compound; functional; n-type Schottky barrier [eV]
interface between Co(0001) and LiGaO2(100) (β-NaFeO2 type); ML-r2SCAN+rVV10 with HSE06 band edges; 1.72